These calculated values have been blurred a little, so none is exact.

What does approximate r²SCAN+rVV10 give for the ideal work of separation of Bi$_{2}$TeO$_{6}$ (110) on a Nd$_{2}$O$_{2}$S (0001) substrate? about 1.38 J m-2.
Based on approximate r²SCAN+rVV10, the ideal work of separation for Cmcm Y3Ge4(001) on P63/mmc WS2(0001) (remark: this method failed a lab check: work of separation) is estimated at about 0.34 J m-2.
Checked the approximate r²SCAN+rVV10 ideal work of separation for P4/mmm CoPt(001) on Pm-3m RbGeI3(100) (remark: this method failed a lab check: work of separation) and got about 1.64 J m-2.
Approximate r²SCAN+rVV10 | Pm (0001) on a Pb (111) substrate | ideal work of separation | about 1.95 J m-2
Question: For P3221 SiO2(10-10) on R-3c TeO3(01-12), what is the ideal work of separation in approximate r²SCAN+rVV10? Answer: 4.1 J m-2.
The approximate r²SCAN+rVV10 result for the ideal work of separation of CeO$_{2}$ (111) on a MoSe$_{2}$ (0001) substrate is about 0.6 J m-2.
Estimated ideal work of separation for the La (111)/Ta$_{2}$C (01$\bar{1}$2) (anti-CdI2 structure) interface (approximate r²SCAN+rVV10): 2.97 J m-2.
Note on Cu (111) on a TiN (100) substrate: ideal work of separation with approximate r²SCAN+rVV10 is 2.20 J m-2.
Checked the approximate r²SCAN+rVV10 ideal work of separation for Cr$_{2}$AlC (0001) on an As$_{2}$Te$_{3}$ (001) substrate (remark: this method failed a lab check: work of separation) and got about 2.39 J m-2.
Here the ideal work of separation for Pd (100) on a PtSn (10$\bar{1}$0) substrate is given by approximate r²SCAN+rVV10 as 2.74 J m-2.
In this work, the ideal work of separation for P63/mmc Ru(10-10) on P63/mmc VP(10-10) at the approximate r²SCAN+rVV10 level is 4.57 J m-2.
For CaNb$_{2}$O$_{6}$ (100) on an Au$_{2}$O$_{3}$ (010) substrate, the approximate r²SCAN+rVV10 ideal work of separation is about 1.4 J m-2.
